Estimates for ideal, clean interfaces

Task: estimate the ML-predicted r2SCAN+rVV10 result for a cubic YIr2(100)/cubic LaS(100) junction.
Answer: work of interfacial separation 2.04 J m⁻²

Task: estimate the ML-predicted r2SCAN+rVV10 result for a fluorite CaF2(111)/trigonal MgAl2C2(10-11) junction.
Answer: work of interfacial separation 0.84 J m⁻²